Estimates for ideal, clean interfaces

cubic Y2Ti2O7(110)/tetragonal LaOF(100) interface
functional: ML-r2SCAN+rVV10
work of separation: 1.12 J/m²

fcc Au(111)/L21 Co2FeAl(110) interface
functional: ML-r2SCAN+rVV10
work of separation: 3.04 J/m²

cubic TiIr3(100)/hexagonal Ru(10-10) interface
functional: ML-r2SCAN+rVV10
work of separation: 5.93 J/m²

Pm-3m TbMg(110) on P-6m2 MoP(0001)
functional: ML-r2SCAN+rVV10
work of separation: 3.47 J/m²

I4/mmm NbPd3(112) on Pm-3m TiRu(111)
functional: ML-r2SCAN+rVV10
work of separation: 4.05 J/m²

WC-type MoP(10-10)/cubic Cu3TaSe4(110) interface
functional: ML-r2SCAN+rVV10
remark: this method failed a lab check: work of separation
work of separation: 0.76 J/m²

orthorhombic W2C(010)/tetragonal Sr2ZnN2(110) interface
functional: ML-r2SCAN+rVV10
remark: this method failed a lab check: work of separation
work of separation: 3.24 J/m²

CsCl-type TbZn(100)/tetragonal PdHg(101) interface
functional: ML-r2SCAN+rVV10
work of separation: 2.78 J/m²

Pm-3m MgAu(111) on P-6m2 TaN(11-20)
functional: ML-r2SCAN+rVV10
work of separation: 2.7 J/m²

P4/nmm Ta2Se(001) on P4/nmm BaHI(001)
functional: ML-r2SCAN+rVV10
remark: this method failed a lab check: work of separation
work of separation: 0.24 J/m²

cubic SrMg(111)/α-Ga(001) interface
functional: ML-r2SCAN+rVV10
work of separation: 1.79 J/m²

β-Ta2N(10-10)/cubic VH2(110) interface
functional: ML-r2SCAN+rVV10
work of separation: 3.82 J/m²